Estimates, from a fitted model

Table. ML-estimated band gap [electronvolts].
ZnTe0.5Se0.5: 2.23
FeGeSSe2 (R-3, no. 148): 1.31
SrMoN2: 0.83
Er2Mo2O7: 0.34
Li0.1Zn0.9Ga0.67Ge1.33N3: 3.19
Ca2Zn2O2TeS: 2.78
Mg(BrO3)3: 5.30
NiS8Sb4: 1.12